Surrogate-model predictions for possibly hypothetical materials (not simulated directly):

Calculations on BL Ta2CoS6 with ML-r2SCAN+rVV10 (remark: this method failed a lab check) yield a work of separation of 0.35 J/m².
With ML-r2SCAN with HSE06 band edges, we obtain for a PdTe contact to BP (110) (remark: this method failed a lab check) an electron barrier of 1.3 eV.
With an ML model of a learned potential, we obtain for Mg-Si-O-N glass (cation ratio Mg:Si = 53:47, N/(N+O) = 0.18) a density of 2.8 g/cm³.
Calculations on amorphous Li63Y14Te13Zr10 oxide with ML-r2SCAN with HSE06's shift (remark: a learned potential made the glass; this method failed a lab check) yield an estimated Tauc gap of 4.2 eV.
With ML-r²SCAN, we obtain for a Ta2Si contact to AlN (0001) an interface energy of 2.7 J/m².
Calculations on indium niobium oxide glass (Nb/(In+Nb) = 0.23) with ML-r²SCAN (remark: a learned potential made the glass) yield a static dielectric constant of 19.
With ML-r²SCAN, we obtain for ZnCu4Ca in F-43m a formation energy of -0.1 eV/atom.
With ML-r2SCAN+rVV10, we obtain for a bcc W (100)/MgWO4 (110) stack (remark: this method failed a lab check) a work of separation of 2.2 J/m².
With ML-r2SCAN on a learned potential's paths, we obtain for oxygen vacancy hopping in LuScO3 in Pnma (ion charge: -2, path: the easiest) a migration barrier of 0.5 eV.
Calculations on Ga7Dy7LaSbO24 in P1 with ML-r2SCAN+rVV10 yield a static dielectric constant of 25.
Calculations on a neutral Fe vacancy in TaNbFe2 in Fm-3m (Fe-rich) with ML-r²SCAN yield a formation energy of 1.4 eV.
With ML-r²SCAN, we obtain for the Rh–Fe exchange defect in Rh6Fe5V in P2/m (charge: 0) an energy to exchange two nearby atoms of 0.1 eV.